Calculated results with some random noise added

GaN, P_{N}–Li_{i} center by approximate HSE06 -> binding energy Eb for EF at midgap (positive means attraction) 0.09 eV
monoclinic HfO2, Al_{Hf}–Ba_{Hf} center by approximate HSE06 (remark: the host may rearrange around Al_Hf–Ba_Hf(0); the host may rearrange around Al_Hf(+1); the host may rearrange around Ba_Hf(+1); a lower state of Ba_Hf(+1) may be missing) -> binding energy Eb for Fermi level at the host's own trapped hole's level (positive means attraction) 1.13 eV
diamond-cubic Ge in Fd-3m, P on Ge's site next to Si on Ge's site by approximate HSE06 -> binding energy Eb for neutral pair from neutral constituents (positive means attraction) 0.78 eV
beta-Ga2O3 in C2/m, Li on Ga's site next to Ti on Ga's site by approximate HSE06 -> binding energy Eb for Li_{Ga}^-2 + Ti_{Ga}^+1 -> (Li_{Ga}-Ti_{Ga})^-1 (positive means attraction) 0.97 eV
4H-SiC, Cl_{C}–Mg_{Si} center by approximate HSE06 -> binding energy Eb for neutral pair from neutral constituents (positive means attraction) 5.09 eV
sapphire (Al2O3), La_{Al}–La_{Al} center by approximate HSE06 -> binding energy Eb for EF at midgap (positive means attraction) -0.01 eV
α-quartz SiO2 in P3_221, Al_{Si}–Zr_{Si} center by approximate HSE06 -> binding energy Eb for neutral pair from neutral constituents (positive means attraction) 0.17 eV
GaAs, S_{As}–H_{i} center by approximate HSE06 -> binding energy Eb for neutral pair from neutral constituents (positive means attraction) 1.43 eV
monoclinic ZrO2 in P2_1/c, La_{Zr}–La_{Zr} center by approximate HSE06 -> binding energy Eb for La_{Zr}^-1 + La_{Zr}^-1 -> (La_{Zr}-La_{Zr})^-2 (positive means attraction) 0.01 eV